Properties predicted by machine learning for materials that may not exist (not calculations)

When trigonal SrLa2Br8 (P312) is calculated with ML-hybrid DFT (HSE06), the predicted E_gap is 4.84 eV.
We ran ML-HSE06+D3 on (SeCl3)(ICl4) (P1) and found that its predicted E_gap is 3.06 eV.
We ran ML-hybrid DFT (HSE06) on monoclinic SrAl2SiP2O11 (C2/c) and found that its predicted E_gap is 7.13 eV.
We ran ML-hybrid DFT (HSE06) on monoclinic CuRu(SO4)2 (C2/m) and found that its predicted E_gap is 1.73 eV.
When VO(SeO3)F (P-1) is calculated with ML-hybrid DFT (HSE06), the predicted E_gap is 3.16 eV.
When monoclinic C4H8N2O3 (Pm) is calculated with ML-hybrid DFT (HSE06), the predicted E_gap is 5.99 eV.
When Ba5Ca3Te8 (R-3m) is calculated with ML-DD-r²SCANH with spin-orbit coupling, the predicted E_gap is 2.52 eV.
We ran ML-hybrid DFT (HSE06) on orthorhombic CaIn2S4 (calcium indium sulfide) (Cmcm) and found that its predicted E_gap is 1.62 eV.
We ran ML-hybrid DFT (HSE06) on monoclinic RbTlHgTe3 (Cc) and found that its predicted E_gap is 0.98 eV.
We ran ML-hybrid DFT (HSE06) on CsAgOsCl6 (P312) and found that its predicted E_gap is 1.47 eV.
When orthorhombic CsBa2I5 (Immm) is calculated with ML-hybrid DFT (HSE06), the predicted E_gap is 4.02 eV.
When rhombohedral Sr6C32F7 (R3) is calculated with ML-hybrid DFT (HSE06), the predicted E_gap is 0.00 eV.
When RbTlAgCl6 (C2) is calculated with ML-hybrid DFT (HSE06), the predicted E_gap is 1.71 eV.
We ran ML-hybrid DFT (HSE06) on triclinic C8H18N3OP (P-1) and found that its predicted E_gap is 5.45 eV.
When MgY2S2F4 (I4/mmm) is calculated with ML-hybrid DFT (HSE06), the predicted E_gap is 2.68 eV.
When monoclinic Sr3MgSb2O9 (C2/c) is calculated with ML-hybrid DFT (HSE06), the predicted E_gap is 4.46 eV.